Within ML-r2SCAN, a-SiO2/a-HfO2 (oxide layer: 75% Zr + 25% Ge) (remark: a learned potential made the glass; this method failed a lab check; the HfO2 is largely crystalline) is found to have a Vt shift of -0.095 V. Within ML-r2SCAN, a-SiO2/a-HfO2 (oxide layer: 75% Nb + 25% Pr) (remark: a learned potential made the glass; this method failed a lab check; the HfO2 is largely crystalline) is found to have a Vt shift of -0.256 V. Within ML-r2SCAN, amorphous SiO2/HfO2 with an oxide layer of 50% Be and 50% W, at 3.6×10¹⁴ cations/cm² (remark: a learned potential made the glass; this method failed a lab check; the HfO2 is largely crystalline) is found to have a Vt shift of 0.010 V. amorphous SiO2/HfO2 with an oxide layer of 50% Gd and 50% Zr was studied in ML-r2SCAN (remark: a learned potential made the glass; this method failed a lab check; the HfO2 is largely crystalline), where its Vt shift equals -0.257 V. amorphous SiO2/HfO2 with a mixed-oxide dipole layer (50% Sn, 50% Ce, 10.9×10¹⁴ cations/cm²) was studied in ML-r2SCAN (remark: a learned potential made the glass; this method failed a lab check; the HfO2 is largely crystalline), where its Vt shift equals -0.309 V. amorphous SiO2/HfO2 with an oxide layer of 75% B and 25% Ga was studied in ML-r2SCAN (remark: a learned potential made the glass; this method failed a lab check; the HfO2 is largely crystalline), where its Vt shift equals -0.067 V. Within ML-r2SCAN, a-SiO2/a-HfO2 (oxide layer: 50% Bi + 50% Ca) (remark: a learned potential made the glass; this method failed a lab check; the HfO2 is largely crystalline) is found to have a Vt shift of -0.878 V. Within ML-r2SCAN, amorphous SiO2/HfO2 with an oxide layer of 50% B and 50% Sc, at 10.9×10¹⁴ cations/cm² (remark: a learned potential made the glass; this method failed a lab check; the HfO2 is largely crystalline) is found to have a Vt shift of -0.173 V. a-SiO2/a-HfO2 (oxide layer: 75% Ba + 25% Sm) was studied in ML-r2SCAN (remark: a learned potential made the glass; this method failed a lab check; the HfO2 is largely crystalline), where its Vt shift equals -1.187 V. Within ML-r2SCAN, a-SiO2/a-HfO2 (oxide layer: 50% Ga + 50% U) (remark: a learned potential made the glass; this method failed a lab check; the HfO2 is largely crystalline) is found to have a Vt shift of -0.028 V. amorphous SiO2/HfO2 with an oxide layer of 75% Nb and 25% Tb was studied in ML-r2SCAN (remark: a learned potential made the glass; this method failed a lab check; the HfO2 is largely crystalline), where its Vt shift equals -0.171 V. Within ML-r2SCAN, amorphous SiO2/HfO2 with an oxide layer of 50% Dy and 50% U, at 10.9×10¹⁴ cations/cm² (remark: a learned potential made the glass; this method failed a lab check; the HfO2 is largely crystalline) is found to have a Vt shift of -0.189 V. a-SiO2/a-HfO2 (oxide layer: 75% In + 25% Tl) was studied in ML-r2SCAN (remark: a learned potential made the glass; this method failed a lab check; the HfO2 is largely crystalline), where its Vt shift equals -0.507 V. a-SiO2/a-HfO2 (oxide layer: 50% Ag + 50% Zr) was studied in ML-r2SCAN (remark: a learned potential made the glass; this method failed a lab check; the HfO2 is largely crystalline), where its Vt shift equals -0.677 V. Within ML-r2SCAN, a-SiO2/a-HfO2 (oxide layer: 75% U + 25% V) (remark: a learned potential made the glass; this method failed a lab check; the HfO2 is largely crystalline) is found to have a Vt shift of -0.254 V. a-SiO2/a-HfO2 (oxide layer: 75% W + 25% Sm) was studied in ML-r2SCAN (remark: a learned potential made the glass; this method failed a lab check; the HfO2 is largely crystalline), where its Vt shift equals -0.257 V. Within ML-r2SCAN, a-SiO2/a-HfO2 (oxide layer: 75% Nb + 25% Eu) (remark: a learned potential made the glass; this method failed a lab check; the HfO2 is largely crystalline) is found to have a Vt shift of -0.209 V. Within ML-r2SCAN, a-SiO2/a-HfO2 (oxide layer: 50% Po + 50% Th) (remark: a learned potential made the glass; this method failed a lab check; the HfO2 is largely crystalline) is found to have a Vt shift of -0.785 V. Within ML-r2SCAN, amorphous SiO2/HfO2 with an oxide layer of 75% Ba and 25% Be (remark: a learned potential made the glass; this method failed a lab check; the HfO2 is largely crystalline) is found to have a Vt shift of -1.161 V. a-SiO2/a-HfO2 (oxide layer: 50% Rb + 50% Zr) was studied in ML-r2SCAN (remark: a learned potential made the glass; this method failed a lab check; the HfO2 is largely crystalline), where its Vt shift equals -1.154 V. amorphous SiO2/HfO2 with an oxide layer of 75% Ta and 25% La was studied in ML-r2SCAN (remark: a learned potential made the glass; this method failed a lab check; the HfO2 is largely crystalline), where its Vt shift equals -0.264 V. Within ML-r2SCAN, a-SiO2/a-HfO2 (oxide layer: 75% Yb + 25% Ba) (remark: a learned potential made the glass; this method failed a lab check; the HfO2 is largely crystalline) is found to have a Vt shift of -0.629 V. a-SiO2/a-HfO2 (oxide layer: 50% Ca + 50% V) was studied in ML-r2SCAN (remark: a learned potential made the glass; this method failed a lab check; the HfO2 is largely crystalline), where its Vt shift equals -0.462 V. a-SiO2/a-HfO2 (oxide layer: 50% La + 50% Nb) was studied in ML-r2SCAN (remark: a learned potential made the glass; this method failed a lab check; the HfO2 is largely crystalline), where its Vt shift equals -0.374 V. a-SiO2/a-HfO2 (oxide layer: 75% Be + 25% Mg) was studied in ML-r2SCAN (remark: a learned potential made the glass; this method failed a lab check; the HfO2 is largely crystalline), where its Vt shift equals -0.029 V. a-SiO2/a-HfO2 (oxide layer: 50% Ce + 50% Nb) was studied in ML-r2SCAN (remark: a learned potential made the glass; this method failed a lab check; the HfO2 is largely crystalline), where its Vt shift equals -0.437 V. Within ML-r2SCAN, a-SiO2/a-HfO2 (oxide layer: 50% Th + 50% Ti) (remark: a learned potential made the glass; this method failed a lab check; the HfO2 is largely crystalline) is found to have a Vt shift of -0.218 V. a-SiO2/a-HfO2 (oxide layer: 75% Be + 25% Ba) was studied in ML-r2SCAN (remark: a learned potential made the glass; this method failed a lab check; the HfO2 is largely crystalline), where its Vt shift equals -0.417 V. Within ML-r2SCAN, amorphous SiO2/HfO2 with an oxide layer of 75% Ba and 25% Bi (remark: a learned potential made the glass; this method failed a lab check; the HfO2 is largely crystalline) is found to have a Vt shift of -1.297 V. Within ML-r2SCAN, a-SiO2/a-HfO2 (oxide layer: 75% Ca + 25% Sm) (remark: a learned potential made the glass; this method failed a lab check; the HfO2 is largely crystalline) is found to have a Vt shift of -0.793 V. Within ML-r2SCAN, amorphous SiO2/HfO2 with an oxide layer of 50% Gd and 50% Lu (remark: a learned potential made the glass; this method failed a lab check; the HfO2 is largely crystalline) is found to have a Vt shift of -0.345 V. a-SiO2/a-HfO2 (oxide layer: 75% Pt + 25% Eu) was studied in ML-r2SCAN (remark: a learned potential made the glass; this method failed a lab check; the HfO2 is largely crystalline), where its Vt shift equals -0.431 V.